Estimates for ideal, clean interfaces

At the ML-estimated r2SCAN+rVV10 level, the cubic Mo3Si(110)/C15 ScNi2(100) interface shows a separation work of 4.07 J m-2. At the ML-estimated r2SCAN+rVV10 level, the antiperovskite Ti3AlN(100)/tetragonal BiOBr(001) interface (remark: this method failed a lab check: work of separation) shows a separation work of 0.72 J m-2. At the ML-estimated r2SCAN+rVV10 level, the M'-GdTaO4(001)/tetragonal BiOF(001) interface shows a separation work of 1.26 J m-2. At the ML-estimated r2SCAN+rVV10 level, Fd-3m YNi2(111) on P63/mcm Ti5Si3(0001) shows a separation work of 3.55 J m-2. At the ML-estimated r2SCAN+rVV10 level, P4/mmm FePd(001) on Fm-3m CoSi2(111) shows a separation work of 4.51 J m-2. At the ML-estimated r2SCAN+rVV10 level, the tetragonal ThOS(001)/orthorhombic BiInO3(100) interface shows a separation work of 0.93 J m-2. At the ML-estimated r2SCAN+rVV10 level, the trigonal Sc2C(01-11)/fcc Ag(100) interface shows a separation work of 1.86 J m-2. According to ML-estimated r2SCAN+rVV10, the orthorhombic YSi(111)/AlB2-type YSi2(10-10) interface has a separation work of 1.94 J m-2. According to ML-estimated r2SCAN+rVV10, the monoclinic Nb6C5(110)/cubic ZnSe(111)B interface (remark: this method failed a lab check: work of separation) has a separation work of 2.02 J m-2. According to ML-estimated r2SCAN+rVV10, NiAl(110) on ZnAl2O4(001) (spinel structure) (remark: this method failed a lab check: a work of adhesion's change between two substrates) has an ideal work of separation (W_sep) of 1.15 J m-2. According to ML-estimated r2SCAN+rVV10, the hexagonal AuSn(10-11)/hexagonal SrPd5(11-21) interface has a separation work of 2.67 J m-2. According to ML-estimated r2SCAN+rVV10, the NaTl-type LiGa(111)/trigonal PtSe2(0001) interface has a separation work of 0.76 J m-2. At the ML-estimated r2SCAN+rVV10 level, the orthorhombic ZrGe2(021)/tetragonal TiAlN2(001) [rock salt (100)] interface shows a separation work of 1.74 J m-2. According to ML-estimated r2SCAN+rVV10, the cubic ScNiBi(110)/monoclinic Zn2V2O7(021) interface has a separation work of 1.96 J m-2. According to ML-estimated r2SCAN+rVV10, the rhombohedral Ni3Se2(01-12)/tetragonal TiAlN2(001) [rock salt (100)] interface has a separation work of 1.18 J m-2. According to ML-estimated r2SCAN+rVV10, the cubic SrTe(100)/orthorhombic Ca2Si(001) interface has a separation work of 0.64 J m-2. According to ML-estimated r2SCAN+rVV10, W-terminated W2B(001) (CuAl2 structure) covered by Ce(001) (remark: this method has passed no lab check, and failed one on pairs that react) has an ideal work of separation (W_sep) of 3.93 J m-2. At the ML-estimated r2SCAN+rVV10 level, the hexagonal Co(10-11)/hexagonal TaSi2(10-10) interface shows a separation work of 4.14 J m-2. At the ML-estimated r2SCAN+rVV10 level, the L12 HfIr3(111)/monoclinic MoO2(010) interface shows a separation work of 2.98 J m-2. According to ML-estimated r2SCAN+rVV10, the cubic SnF3(110)/cubic HfPdSn(110) interface has a separation work of 2.22 J m-2. At the ML-estimated r2SCAN+rVV10 level, Immm LiC(011) on P42/nmc ZrO2(001) shows a separation work of 0.81 J m-2. At the ML-estimated r2SCAN+rVV10 level, R-3m Bi(0001) on F-43m AlAs(111)A (remark: this method failed a lab check: work of separation) shows a separation work of 0.63 J m-2. According to ML-estimated r2SCAN+rVV10, Pm-3m FeNi3(110) on P63/mmc Ru(0001) has a separation work of 4.43 J m-2. According to ML-estimated r2SCAN+rVV10, the hexagonal NiSb(10-10)/hexagonal AlB2(0001) interface has a separation work of 1.41 J m-2.